Calculated results with some random noise added

1. rutile GeO2, Si_Ge substitution beside a N atom occupying an O site: approximate HSE06 (remark: N_O–Si_Ge(+5) may not be converged; N_O–Si_Ge(+4) has rearranged away from the named sites) transition level above valence band (+5/+4) 0.22 eV
2. polar orthorhombic HfO2, C substituting for O beside a C atom occupying an O site: approximate HSE06 (remark: a level of C_O–C_O may be missing) +1/0 thermodynamic level (from VBM) 3.72 eV
3. wurtzite AlN (P63mc), beryllium atom occupying an aluminum site: approximate HSE06 transition level above valence band (0/-1) 0.96 eV
4. zinc-blende GaP (F-43m), Si in place of one P atom: approximate HSE06 0/-1 charge-state transition energy above the VBM -0.1 eV
5. crystalline InGaZnO4, with Ga and Zn ordered in rows, nearest-neighbour configuration of substitutional W on the In site and N on the O sublattice: approximate HSE06 (remark: N_O–W_In(+7) has rearranged away from the named sites; N_O–W_In(+7) may not be converged; N_O–W_In(+5) is lower with its parts further apart; the host may rearrange around N_O–W_In(+5); N_O–W_In(+5) may not be converged) +7/+5 charge-state transition energy above the VBM -0.04 eV
6. silicon, N on Si's site next to interstitial Ni: approximate HSE06 (remark: the host may rearrange around N_Si–Ni_i(0); the host may rearrange around N_Si–Ni_i(-1)) ε(0/-1) referenced to the valence band edge 0.49 eV
7. A-La2O3, Al on La's site next to Sr on La's site: approximate HSE06 ε(0/-1) above the valence band maximum 0.51 eV
8. monoclinic ZrO2, single Si atom replacing Zr with one Nb atom in place of a host Zr atom as its nearest neighbour: approximate HSE06 energy of the +2/+1 transition above the valence band top 0.76 eV